Estimates, from a fitted model

For each compound: ML-estimated formation enthalpy [eV/atom]; ML-estimated Debye temperature [kelvin]; ML-estimated hardness [GPa]; ML-estimated highest phonon frequency [cm-1]; ML-estimated bulk modulus B [GPa]
TmHgI₃Cl, -1.3, 105, 0.73, 238, 15.8
K₃HfF₇, -3.6, 282, 1.42, 555, 31.7
hexagonal CoTe (P6₃/mmc, No. 194), -0.20, 271, 3.50, 235, 87
orthorhombic BiSeCl (Pnma, No. 62), -0.66, 149, 0.76, 230, 30.0
Tl2PdF6, -1.8, 166, 1.79, 554, 30.7
hexagonal PrPd₄Au (P6/mmm, No. 191), -0.56, 261, 4.07, 246, 143
Cd3F8, -2.1, 265, 1.69, 437, 47.3
K₂Zn₇, -0.08, 233, 2.13, 205, 33.5
LiAgSe, -0.73, 231, 0.74, 258, 49.7
Li3AuSe2, -1.0, 218, 1.55, 384, 34.8
Gd5NO10, -3.3, 382, 6.4, 917, 143
SrAlSiO₄F, -3.6, 596, 7.9, 1003, 121
Zr₃Ga, -0.41, 325, 4.97, 229, 100
ReO4, -1.4, 179, 2.53, 1078, 15.8
Pt₄Zn, -0.26, 264, 2.15, 197, 243
orthorhombic TlInO (Pnma, No. 62), -0.9, 157, 1.43, 383, 38.2
Ba₄TiN₄, -1.1, 238, 4.24, 668, 58
Ca₃PbI₈, -1.5, 124, 0.68, 175, 14.7
Nb3Se5, -1.0, 229, 3.58, 314, 77
Zn₂S₃O₈, -1.5, 328, 3.38, 1057, 36.1
tetragonal F₆FeRb₃ (I4₁/a, No. 88), -2.9, 251, 1.51, 494, 33.9
DySb₂, -0.9, 219, 2.65, 169, 62
ordered Hf₀.₅Zr₀.₅O₃, -2.9, 457, 9.1, 972, 157
FeMo₃, 0.03, 425, 9.0, 291, 252